These calculated values have been blurred a little, so none is exact

According to approximate HSE06, a complex of a single Mg atom replacing Ga and the O-on-As substitution at nearest-neighbour separation in zinc-blende GaAs (space group F-43m) has a fixed-charge binding energy (q = 0) of 1.13 eV.
At the approximate HSE06 level, Zn on Ga's site next to Zn on Ga's site in zinc-blende GaP shows a binding energy (positive if they attract) (Zn_Ga(-1) + Zn_Ga(-1) + h⁺ → Zn_Ga–Zn_Ga(-1)) of -0.1 eV.
At the approximate HSE06 level, a single Ti atom replacing Si and a single N vacancy side by side in β-Si3N4 shows a ε(-1/-2) referenced to the valence band edge of 4.2 eV.
At the approximate HSE06 level, the first-neighbour pair formed by S occupying one O site and Hf at a site normally held by Si in quartz (SiO2) (space group P3221) (remark: some electrons of Hf_Si–S_O(-2) may be the host's own; the host may rearrange around Hf_Si–S_O(-2)) shows an energy gain upon Hf_Si(-1) + S_O(0) + e⁻ → Hf_Si–S_O(-2) of 1.77 eV.
At the approximate HSE06 level, interstitial C next to interstitial F in 4H-SiC (space group P63mc) shows a complex binding energy, C_i(-1) + F_i(-1) → C_i–F_i(-2) of 0.25 eV.
According to approximate r2SCAN, the 0 state of interstitial Ar atoms in HfO2 (polar orthorhombic) has a migration barrier (along [1 0 0]) of 1.35 eV.
According to approximate HSE06, one Ca atom in place of a host Zr atom directly beside one Ga atom in place of a host Zr atom in baddeleyite (ZrO2) (remark: the host may rearrange around Ca_Zr–Ga_Zr(-1)) has a -1/-3 level, VBM-referenced of 1.61 eV.
According to approximate HSE06, Si on Ge's site next to Y on Ge's site in quartz-type GeO2 (remark: Si_Ge–Y_Ge can rearrange into a lower defect) has an energy of the 0/-1 transition above the valence band top of 1.54 eV.